Estimates, from a fitted model

Columns: ML-estimated direct gap [eV]; ML-estimated heat conductivity [W/(m K)]
ZrH2O3 (C2/c): 5.5 3.8
Rb₂AgBiBr₅.₈I₀.₂: 2.6 0.33
Rb₃Mn₂Ag₃P₂S₁₀: 2.6 0.65
Mo0.99Re0.01Se2: 1.4 29
KCaAsS₄: 3.1 1.5
ScAl₂As₂P: 1.5 5.1
Te₀.₉₉Se₀.₀₁: 0.53 1.7
AgIn0.97Sn0.03O2: 3.0 5.3